Surrogate-model predictions

Q: What does estimated r²SCAN+rVV10 give for Ag(001) on a calcite-structured CaCO$_3$(10$\bar{1}$4) substrate (remark: this method failed a lab check: a work of adhesion's change between two substrates)?
A: The work of separation is 0.5 J/m².

Q: What does estimated r²SCAN+rVV10 give for γ-Ni(110)/wurtzite-stannite Cu$_2$HgSiSe$_4$(110) (remark: this method failed a lab check: work of separation)?
A: The work of separation is 2 J/m².

Q: What does estimated r²SCAN+rVV10 give for body-centered cubic Nb(111)/cubic ZnSe(110) (remark: this method failed a lab check: work of separation)?
A: The work of separation is 2.3 J/m².

Q: What does estimated r²SCAN+rVV10 give for B2 NdZn(110)/monoclinic NbAs$_2$(20$\bar{1}$)?
A: The work of separation is 2.4 J/m².

Task: estimate the estimated r²SCAN+rVV10 result for cubic FeNi$_3$(100)/cubic Si(100) (remark: this method failed a lab check: work of separation).
Answer: work of separation 3.6 J/m²

Task: estimate the estimated r²SCAN+rVV10 result for tetragonal Ta$_2$Si(101)/A15 W(100).
Answer: work of separation 5.9 J/m²

Task: estimate the estimated r²SCAN+rVV10 result for CuPd(110) on Ti2N(111) (anti-rutile structure) (remark: this method has passed no lab check, and failed one on pairs that react).
Answer: work of separation 3.3 J/m²

Task: estimate the estimated r²SCAN+rVV10 result for rhombohedral PdCoO$_2$(0001)/orthorhombic Si$_2$N$_2$O(100) (remark: this method failed a lab check: work of separation).
Answer: work of separation 3 J/m²

Q: What does estimated r²SCAN+rVV10 give for Pt(111) on a rock salt-structured NbC(001) substrate (remark: this method has passed no lab check, and failed one on pairs that react)?
A: The work of separation is 3.2 J/m².

Task: estimate the estimated r²SCAN+rVV10 result for trigonal Ta$_2$C(0001)/B2 LiTl(111).
Answer: work of separation 2.5 J/m²

Task: estimate the estimated r²SCAN+rVV10 result for La(111) on TiO2(100) (rutile structure) (remark: this method failed a lab check: a work of adhesion's change between two substrates).
Answer: work of separation 2.1 J/m²

Task: estimate the estimated r²SCAN+rVV10 result for La(111) on OsO2(101) (rutile structure) (remark: this method has passed no lab check, and failed one on pairs that react).
Answer: work of separation 4.4 J/m²

Task: estimate the estimated r²SCAN+rVV10 result for orthorhombic TiGe$_2$(010)/cubic ScAl$_3$(111).
Answer: work of separation 2.3 J/m²

Q: What does estimated r²SCAN+rVV10 give for P-6m2 MoP(10-10) on I4/mmm Sr4As2O(001) (remark: this method failed a lab check: work of separation)?
A: The work of separation is 1 J/m².

Task: estimate the estimated r²SCAN+rVV10 result for rhombohedral double perovskite Ba$_2$BiSbO$_6$(10$\bar{1}$1)/trigonal MgAl$_2$C$_2$(0001).
Answer: work of separation 0.8 J/m²

Task: estimate the estimated r²SCAN+rVV10 result for body-centered cubic W(110)/trigonal Sm$_2$O$_2$Se(01$\bar{1}$1) (remark: this method failed a lab check: work of separation).
Answer: work of separation 1.9 J/m²

Task: estimate the estimated r²SCAN+rVV10 result for cubic ZrMo$_2$(111)/tetragonal YSi$_2$(103).
Answer: work of separation 4 J/m²

Task: estimate the estimated r²SCAN+rVV10 result for tetragonal TaTe$_4$(110)/cubic RuSi(110) (remark: this method failed a lab check: work of separation).
Answer: work of separation 1.4 J/m²

Task: estimate the estimated r²SCAN+rVV10 result for P63/mmc Ru(10-10) on I4/mcm Ta2Ni(110).
Answer: work of separation 6.7 J/m²

Task: estimate the estimated r²SCAN+rVV10 result for Ti(0001) on a scheelite-structured HfGeO$_4$(112) substrate (remark: this method failed a lab check: a work of adhesion's change between two substrates).
Answer: work of separation 3.9 J/m²

Q: What does estimated r²SCAN+rVV10 give for body-centered cubic Ta(110)/rhombohedral CuInO$_2$(11$\bar{2}$0) (remark: this method failed a lab check: work of separation)?
A: The work of separation is 3.4 J/m².